Q: What does ML-r2SCAN with HSE06's shift give for a-HfO2–ZrO2–Ta2O5–SiO2 (47.9 mol% HfO2, 40.6 mol% ZrO2, 4.2 mol% Ta2O5, 7.3 mol% SiO2) (remark: a learned potential made the glass; this method failed a lab check)?
A: The predicted Tauc gap is 5.12 eV.

Q: What does ML-r2SCAN with HSE06's shift give for a-As16Te70S14 (at.%) (remark: a learned potential made the glass; this method failed a lab check)?
A: The predicted Tauc gap is 0.61 eV.

Task: estimate the ML-r2SCAN with HSE06's shift result for amorphous Ta58La30Y12 oxide (remark: a learned potential made the glass; this method failed a lab check).
Answer: predicted Tauc gap 4.98 eV

Task: estimate the ML-r2SCAN with HSE06's shift result for a-Si0.81Ta0.19O0.27N1.22 (remark: a learned potential made the glass; this method failed a lab check).
Answer: predicted Tauc gap 3.50 eV

Q: What does ML-r2SCAN with HSE06's shift give for amorphous Hf51Al30Si19 oxide (remark: a learned potential made the glass; this method failed a lab check)?
A: The predicted Tauc gap is 5.81 eV.

Q: What does ML-r2SCAN with HSE06's shift give for a-WO3–SiO2–Al2O3 (76.7 mol% WO3, 19.7 mol% SiO2, 3.6 mol% Al2O3) (remark: a learned potential made the glass; this method failed a lab check)?
A: The predicted Tauc gap is 4.12 eV.

Task: estimate the ML-r2SCAN with HSE06's shift result for a-Hf0.62Si0.38O1.58N0.28 (remark: a learned potential made the glass; this method failed a lab check).
Answer: predicted Tauc gap 4.59 eV

Task: estimate the ML-r2SCAN with HSE06's shift result for a-SnO2–Al2O3–GeO2 (71.6 mol% SnO2, 13.6 mol% Al2O3, 14.8 mol% GeO2) (remark: a learned potential made the glass; this method failed a lab check).
Answer: predicted Tauc gap 2.72 eV

Q: What does ML-r2SCAN with HSE06's shift give for a-Si0.73Hf0.27O0.8N0.8 (remark: a learned potential made the glass; this method failed a lab check)?
A: The predicted Tauc gap is 4.12 eV.

Task: estimate the ML-r2SCAN with HSE06's shift result for a-Ta46As3Se51 (at.%) (remark: a learned potential made the glass; this method failed a lab check).
Answer: predicted Tauc gap 2.25 eV

Q: What does ML-r2SCAN with HSE06's shift give for a-SiO2–SrO–Al2O3 (58.7 mol% SiO2, 32.6 mol% SrO, 8.7 mol% Al2O3) (remark: a learned potential made the glass; this method failed a lab check)?
A: The predicted Tauc gap is 6.26 eV.

Q: What does ML-r2SCAN with HSE06's shift give for amorphous Sr68Si32 oxynitride with 11% N (remark: a learned potential made the glass; this method failed a lab check)?
A: The predicted Tauc gap is 4.16 eV.

Task: estimate the ML-r2SCAN with HSE06's shift result for amorphous Hf75Si25 oxynitride with 51% N (remark: a learned potential made the glass; this method failed a lab check).
Answer: predicted Tauc gap 3.51 eV

Q: What does ML-r2SCAN with HSE06's shift give for a-Si0.73B0.15Ti0.12O0.72N0.81 (remark: a learned potential made the glass; this method failed a lab check)?
A: The predicted Tauc gap is 3.53 eV.

Q: What does ML-r2SCAN with HSE06's shift give for a-SnO2–Al2O3–ZnO (83.4 mol% SnO2, 7 mol% Al2O3, 9.6 mol% ZnO) (remark: a learned potential made the glass; this method failed a lab check)?
A: The predicted Tauc gap is 2.37 eV.

Q: What does ML-r2SCAN with HSE06's shift give for a-In2O3–Ga2O3–Nb2O5–Al2O3 (51 mol% In2O3, 39 mol% Ga2O3, 7 mol% Nb2O5, 3 mol% Al2O3) (remark: a learned potential made the glass; this method failed a lab check)?
A: The predicted Tauc gap is 2.88 eV.

Task: estimate the ML-r2SCAN with HSE06's shift result for amorphous Si77Zr15Al8 oxynitride with 41% N (remark: a learned potential made the glass; this method failed a lab check).
Answer: predicted Tauc gap 3.92 eV

Task: estimate the ML-r2SCAN with HSE06's shift result for amorphous Hf63Zr26La8Si3 oxide (remark: a learned potential made the glass; this method failed a lab check).
Answer: predicted Tauc gap 5.35 eV

Task: estimate the ML-r2SCAN with HSE06's shift result for a-SiO2–Al2O3–B2O3–P2O5 (76.5 mol% SiO2, 13 mol% Al2O3, 7.4 mol% B2O3, 3.1 mol% P2O5) (remark: a learned potential made the glass; this method failed a lab check).
Answer: predicted Tauc gap 7.18 eV

Task: estimate the ML-r2SCAN with HSE06's shift result for a-Sb46Te17S37 (at.%) (remark: a learned potential made the glass; this method failed a lab check).
Answer: predicted Tauc gap 0.93 eV

Q: What does ML-r2SCAN with HSE06's shift give for a-Ta2O5–TiO2–TeO2–Nb2O5 (38.4 mol% Ta2O5, 27.5 mol% TiO2, 27.5 mol% TeO2, 6.5 mol% Nb2O5) (remark: a learned potential made the glass; this method failed a lab check)?
A: The predicted Tauc gap is 4.12 eV.

Task: estimate the ML-r2SCAN with HSE06's shift result for a-Y0.72W0.19B0.09O0.3N0.99 (remark: a learned potential made the glass; this method failed a lab check).
Answer: predicted Tauc gap 2.96 eV

Q: What does ML-r2SCAN with HSE06's shift give for a-Ta2O5–HfO2–ZnO (51.5 mol% Ta2O5, 33.3 mol% HfO2, 15.2 mol% ZnO) (remark: a learned potential made the glass; this method failed a lab check)?
A: The predicted Tauc gap is 4.75 eV.

Task: estimate the ML-r2SCAN with HSE06's shift result for a-Si0.66Al0.34O1.42N0.27 (remark: a learned potential made the glass; this method failed a lab check).
Answer: predicted Tauc gap 5.92 eV